| compound | functional | remark | conduction band offset ΔE_c (positive if lower in In₀.₁₂₅Ga₀.₈₇₅Sb) [eV] |
|---|---|---|---|
| InGaSb (12.5% In)/In₀.₅₆₂₅Ga₀.₄₃₇₅P₀.₅Sb₀.₅ heterostructure, strained to GaSb (001) | ML-HSE06 + SOC | this method failed a lab check | -0.21 |